# Values estimated by a neural network for known or invented materials

Calculations on the (10-11) surface of Li2CaRh3 [P6/mmm] with ML-DFT-r2SCAN yield a specific surface energy of 1.3 J m⁻². Calculations on NiIr3 [Pm-3m] with ML-DFT-r2SCAN yield a formation energy per atom of 0.1 eV per atom. Calculations on ZnZrSnOx glass (Zn:Zr:Sn = 38:34:28) with ML-r²SCAN+rVV10 (remark: a learned potential made the glass) yield a Young modulus of 120 GPa. Calculations on Hf15Zn2SnOs3Pb6 [Pm] with ML-DFT-r2SCAN yield an incompressibility of 118 GPa.